# Values estimated by a neural network for known or invented materials

ML-r²SCAN run on LaWO4F (C2/m) finished: bulk elastic modulus = 63 GPa
ML-r²SCAN run on ReAsP2O10 (Fddd) finished: conduction-band effective mass = 5.4 m_e
ML-r²SCAN+rVV10 run on Na2Li4Pd3Se6 (P3m1), at 300 K finished: isotope-pure lattice thermal conductivity (LTC) = 1.61 W/(m K)
ML-r²SCAN+rVV10 run on monolayer tin selenide supported on tantalum carbide (100) finished: work of separation without relaxation = 0.85 J m-2
ML-r²SCAN+rVV10 run on Mg2HF3 (Amm2), (115) surface finished: ionization potential = 6.87 eV
ML-r²SCAN run on crystalline ScVN2 on an a-ZrO2 substrate, with 4.5 O/nm² at the interface (remark: a learned potential made the glass; this method failed a lab check) finished: EWF = 4.50 eV
ML-r²SCAN on a learned potential's paths run on FeAl2Ge (P21/c), Ge_i migration, path: the easiest finished: migration barrier E_m = 0.54 eV
ML-r²SCAN+U and HSE06 run on Sr3FeSbO7 (P312) finished: ion-clamped dielectric constant = 3.71